Estimated by a model fitted to DFT

When Ti3O(0001) deposited on PtCoO2(0001) is calculated with ML-predicted r2SCAN+rVV10, the ideal work of separation is 8.54 J/m2.
We ran ML-predicted r2SCAN+rVV10 on Ti-ended Ti2SC(0001) covered by Ga(010) (remark: this method has passed no lab check, and failed one on pairs that react) and found that its ideal work of separation is 3.45 J/m2.
When FeCo(110) deposited on Bi2Al4O9(010) is calculated with ML-predicted r2SCAN+rVV10 (remark: this method failed a lab check: work of separation), the ideal work of separation is 0.56 J/m2.
When In(110) deposited on CdSiAs2(110) is calculated with ML-predicted r2SCAN+rVV10 (remark: this method failed a lab check: work of separation), the ideal work of separation is 0.92 J/m2.
When Rh(111) deposited on Mo(110) is calculated with ML-predicted r2SCAN+rVV10, the ideal work of separation is 5.58 J/m2.
When PdSi(011) deposited on LuS(100) is calculated with ML-predicted r2SCAN+rVV10, the ideal work of separation is 1.93 J/m2.
We ran ML-predicted r2SCAN+rVV10 on R-3m PtTe(0001) on Cmcm Sr2Ta2O7(010) (remark: this method failed a lab check: work of separation) and found that its ideal work of separation is 0.36 J/m2.
We ran ML-predicted r2SCAN+rVV10 on ScRh3(111) deposited on YGe3(010) and found that its ideal work of separation is 3.91 J/m2.